Estimates for ideal, clean interfaces

[ML-r2SCAN+rVV10] tetragonal zirconium silicon selenide (001)/hafnium oxide (100) [Pca2₁] interface (remark: this method failed a lab check: work of separation): work of separation = 1.1 J/m²
[ML-r2SCAN+rVV10] cubic cobalt(111)/orthorhombic phosphorus(010) interface (remark: this method failed a lab check: work of separation): work of separation = 2.7 J/m²
[ML-r2SCAN+rVV10] hexagonal molybdenum ditelluride (0001)/tetragonal yttrium orthovanadate (100) interface: work of separation = 0.4 J/m²
[ML-r2SCAN+rVV10] Fm-3m ThGe(100) on Cmcm YGe(111): work of separation = 1.6 J/m²
[ML-r2SCAN+rVV10] tetragonal Ba₃In₂O₆(001)/tetragonal tantalum borate (110) interface: work of separation = 0.9 J/m²
[ML-r2SCAN+rVV10] Zr(0001) on Sr-ended SrZrO3(010) (orthorhombic perovskite structure) (remark: this method failed a lab check: a work of adhesion's change between two substrates): work of separation = 1.7 J/m²
[ML-r2SCAN+rVV10] hexagonal Zr₅Al₃C(101̄0)/cubic nickel monoaluminide (110) interface: work of separation = 3.2 J/m²
[ML-r2SCAN+rVV10] monoclinic hafnium triselenide (101̄)/rhombohedral germanium telluride (112̄0) interface: work of separation = 0.4 J/m²
[ML-r2SCAN+rVV10] Pnma GeS(100) on P63mc CdSe(0001)A: work of separation = 0.3 J/m²
[ML-r2SCAN+rVV10] Fm-3m Ba2MgWO6(100) on Cmcm Sr3Sn2O7(100): work of separation = 2.7 J/m²
[ML-r2SCAN+rVV10] Pm-3n Nb3Sn(110) on Pm-3m YbIn(110): work of separation = 3 J/m²
[ML-r2SCAN+rVV10] cubic copper tantalum sulfide (110)/orthorhombic strontium pyrotantalate (010) interface: work of separation = 0.7 J/m²
[ML-r2SCAN+rVV10] hexagonal niobium digermanide (101̄0)/rhombohedral KHoS₂(101̄4) interface (remark: this method failed a lab check: work of separation): work of separation = 1.1 J/m²
[ML-r2SCAN+rVV10] C2/m CuAl(001) on Pm-3m Cu3Au(100): work of separation = 3.1 J/m²
[ML-r2SCAN+rVV10] Pm-3m Pd3Sn(110) on P63/mcm Hf5Si3(10-10): work of separation = 4.5 J/m²
[ML-r2SCAN+rVV10] orthorhombic Hf₃AlN(010)/hexagonal vanadium aluminum carbide (101̄0) interface: work of separation = 2.9 J/m²
[ML-r2SCAN+rVV10] cubic Mo₃Al₂C(100)/cubic Ti₃InN(100) interface: work of separation = 4.7 J/m²
[ML-r2SCAN+rVV10] Pm-3m AuZn(111) on Fm-3m Ca(100): work of separation = 2.6 J/m²
[ML-r2SCAN+rVV10] tetragonal zirconium trialuminide (001)/hexagonal Nb₂AlC(0001) interface: work of separation = 4.3 J/m²
[ML-r2SCAN+rVV10] hexagonal NbAu₂(101̄0)/tetragonal yttrium orthovanadate (100) interface (remark: this method failed a lab check: work of separation): work of separation = 1.9 J/m²
[ML-r2SCAN+rVV10] hexagonal lithium nitride (112̄0)/orthorhombic Cu₂CdSiSe₄(010) interface: work of separation = 1.4 J/m²
[ML-r2SCAN+rVV10] cubic lanthanum monoselenide (100)/orthorhombic titanium monoboride (001) interface: work of separation = 2 J/m²
[ML-r2SCAN+rVV10] cubic gallium antimonide (100)/cubic lithium bromide (100) interface: work of separation = 0.2 J/m²
[ML-r2SCAN+rVV10] hexagonal manganese bismuth (101̄0)/cubic YbIn(110) interface: work of separation = 1.3 J/m²
[ML-r2SCAN+rVV10] Ta-terminated ditantalum nitride (0001) (ε-Fe2N type)–Pt₃Sn(111) interface (remark: this method has passed no lab check, and failed one on pairs that react): work of separation = 5.5 J/m²
[ML-r2SCAN+rVV10] P21/m V2O5(001) on Fm-3m CdO(100): work of separation = 0.4 J/m²
[ML-r2SCAN+rVV10] P6/mmm YGa2(0001) on Fm-3m SrS(100) (remark: this method failed a lab check: work of separation): work of separation = 0.7 J/m²
[ML-r2SCAN+rVV10] Fm-3m NdS(100) on P63/mmc Ti3AlC2(0001): work of separation = 2.1 J/m²
[ML-r2SCAN+rVV10] tetragonal Y₂BiO₂(001)/titanium disilicide (010) [Cmcm] interface: work of separation = 2.6 J/m²
[ML-r2SCAN+rVV10] R-3m Sr3V2O8(01-12) on P-43m Cu3NbS4(110): work of separation = 1 J/m²
[ML-r2SCAN+rVV10] hexagonal Ti₂AlC(0001)/cubic ZrRh₃(111) interface: work of separation = 4.9 J/m²
[ML-r2SCAN+rVV10] trigonal platinum diselenide (0001)/rhombohedral cuprous chromite (11̄02) interface (remark: this method failed a lab check: work of separation): work of separation = 0.5 J/m²